1. Ca4Al6PoO12 in I-43m: ML-r2SCANh static dielectric constant κ 8.4
2. Ca$_3$Sc$_2$N$_4$ in C2/m: ML-r2SCAN static dielectric constant κ 17.8
3. Mg2SrMn2Cu2PtO10 in C2/m: ML-r2SCAN and HSE06 static dielectric constant κ 12.9
4. LaSiO$_3$ in P2$_1$/c: ML-r2SCAN static dielectric constant κ 12.5
5. MgZnMoO4F2 in P2/c: ML-r2SCANh static dielectric constant κ 13.4
6. NiMnTiO$_4$ in P4$_3$22: ML-HSE06 static dielectric constant κ 17.7
7. K2CuTiO4 in P-1: ML-r2SCAN+U, with HSE06's ε∞ static dielectric constant κ 8.9
8. MnWN$_2$ in Pbcm: ML-r2SCAN and PBEsol+U static dielectric constant κ 28.7
9. BaCrO$_4$ in I4$_1$/a: ML-r2SCAN static dielectric constant κ 10.2
10. BVMoO7 in P-1: ML-r2SCAN+U and HSE06 static dielectric constant κ 11.5
11. cubic Cs$_2$KMnF$_6$: ML-r2SCAN+U and HSE06 static dielectric constant κ 6.7
12. CaHPO$_4$ in P1: ML-r2SCAN static dielectric constant κ 7.6
13. CaAg2F6 in P-1: ML-r2SCAN+rVV10 and HSE06 static dielectric constant κ 7.5
14. C$_{12}$H$_{24}$MnN$_6$O$_8$ in P$\bar{1}$: ML-r2SCAN and r2SCAN+rVV10 static dielectric constant κ 4.42
15. La$_9$Sc$_7$O$_{24}$ in P$\bar{1}$: ML-r2SCAN static dielectric constant κ 32.7
16. KYO$_2$ in R$\bar{3}$m: ML-r2SCAN static dielectric constant κ 13.2
17. GeB2Rh2O8 in P1: ML-r2SCAN static dielectric constant κ 9.9
18. MgRhIrS$_4$ in C2: ML-r2SCAN static dielectric constant κ 13.9
19. NbMoO4 in P212121: ML-r2SCAN+U and HSE06 static dielectric constant κ 26.2
20. SrCd3Ti4O12 in Pnma: ML-r2SCANh static dielectric constant κ 163
21. In$_8$Se$_7$S$_5$ in Imm2: ML-r2SCAN and HSE06 static dielectric constant κ 12.1
22. Sb$_2$W$_4$O$_{15}$ in P$\bar{1}$: ML-r2SCAN+U+rVV10, with HSE06's ε∞ static dielectric constant κ 28.1
23. K2WBr6 in Fm-3m: ML-r2SCAN+U+rVV10 and HSE06 static dielectric constant κ 7.1
24. Fe$_7$GeP$_{14}$O$_{44}$ in Cmm2: ML-r2SCAN static dielectric constant κ 7.2